ML estimates for possibly hypothetical materials.

Calculations on the β-Ga2O3(-201)/RhO2 interface with ML-r²SCAN with HSE06 band edges (remark: this method failed a lab check) yield a Schottky barrier Φ_n of 2.0 eV. With ML-HSE06, we obtain for RaPbP2O7 (Pnma, orthorhombic) a predicted E_gap of 5.8 eV. Calculations on a TlSmP2(0001) slab (R-3m, rhombohedral) with ML-r²SCAN+rVV10 yield a surface energy γ of 0.4 J m-2. Calculations on Cs2OsO3 (P6_3/mmc, hexagonal) with ML-r²SCAN0 (remark: without LO-TO splitting) yield a highest phonon wavenumber at q = 0 (without LO–TO splitting) of 917 1/cm.